Learned estimates of DFT results for materials that may not exist (not simulated directly):

[ML-PBEsol] GdTa2LaO6 (space group Cmcm): estimated Eg^SOC = 0.6 eV